Calculated results with some random noise added

1. 4H-SiC (P63mc), single P atom replacing Si with S substituting for C as its nearest neighbour: approximate HSE06 binding energy with the Fermi level at the conduction band's bottom 1.43 eV
2. w-AlN, Hf on Al's site next to Sc on Al's site: approximate HSE06 binding energy (positive if they attract) (Hf_Al(0) + Sc_Al(0) → Hf_Al–Sc_Al(0)) 0.44 eV
3. diamond cubic Si (Fd-3m), In at a site normally held by Si and Sb occupying one Si site side by side: approximate HSE06 binding energy (positive if they attract) (Fermi level at the conduction band's bottom) 0.57 eV
4. baddeleyite (ZrO2), Ta_Zr-V_Zr pair: approximate HSE06 (remark: the host may rearrange around Ta_Zr–v_Zr(0); the host may rearrange around v_Zr(-1); v_Zr can rearrange into a lower defect) reaction energy gain for Ta_Zr(+1) + v_Zr(-1) → Ta_Zr–v_Zr(0) 0.62 eV